crystal  symmetry  system  theory  remark  result
a-SiO2–B2O3–Al2O3 (63 mol% SiO2, 24 mol% B2O3, 13 mol% Al2O3)  -  -  ML-r²SCAN  a learned potential made the glass  static dielectric constant ε0 4.12
a-Ge4As21Sb11Te64 (at.%)  -  -  ML-r²SCAN  a learned potential made the glass  static dielectric constant ε0 32.2
Ti3SIBr6  P3m1  -  ML-r2SCAN+U+rVV10  -  electron band mass 5.1 m0
ReNb2Zr  Immm  -  ML-r²SCAN  -  B0 187 GPa
junction between BaSnO3 and BaxCa1−xHfO3 (x = 0.5) grown on BaHf0.5Ti0.5O3(001)  -  -  an ML model of a dielectric-dependent hybrid + spin-orbit coupling  this method failed a lab check  conduction band offset (Ba0.5Ca0.5HfO3 relative to BaSnO3) 2.93 eV
1L-PbI2 in contact with Rh(111)  -  -  ML-r2SCAN+rVV10  -  work of adhesion W_adh for rigid separation 0.70 J/m^2
C7H7NS4W  P-1  -  ML-r²SCAN  -  static k value 4.99
ScLaP2  R-3m  -  ML-r²SCAN  -  shear modulus μ 55 GPa
In5CuSr  Cm  -  ML-r²SCAN  -  estimated band gap Eg 0.00 eV
Ir  Fm-3m  dilute P impurity  ML-r²SCAN  -  heat of solution ΔH_sol from the pure element 1.24 eV
Li2LaSb  P4/mmm  -  ML-r2SCAN+rVV10  -  B0 42.9 GPa
a-Ga9Si14Te20Se57 (at.%)  -  -  an ML model of a learned potential  -  ρ_mass 4.18 g cm⁻³
Sc2Si3PtO11  C2/m  -  ML-HSE06 with spin-orbit coupling where it matters, over all directions  -  electron band mass 2.63 m0
1L-SnSe2 in contact with Pt3Sn(111)  -  -  ML-r2SCAN+rVV10 with HSE06 band edges  this method failed a lab check  Ec − EF at the interface 0.01 eV
4H-SiC channel with an amorphous La0.6Nd0.4O1.71Sr0.19 dielectric  -  -  ML-r2SCAN with hybrid band edges  a learned potential made the glass; this method failed a lab check; 4f levels left out  electron injection barrier -0.15 eV
amorphous Fe80B13Zr7  -  -  ML-r²SCAN  a learned potential made the glass  mass density ρm 7.39 g cm⁻³